| formula | theory | remark | electron barrier [eV] |
|---|---|---|---|
| Bi (0001)/monolayer MoSi2N4 contact | ML-r2SCAN+rVV10 with HSE06 band edges | this method failed a lab check | 0.30 |
| Sn (101)/monolayer GeS contact | ML-r2SCAN+rVV10 with HSE06 band edges | this method failed a lab check | 1.02 |
| Cu (110)/monolayer SnSe contact | ML-r2SCAN+rVV10 with HSE06 band edges | this method failed a lab check | 0.56 |
| Ir (100)/monolayer WSSe (S side down) contact | ML-r2SCAN+rVV10 with HSE06 band edges | this method failed a lab check | 0.80 |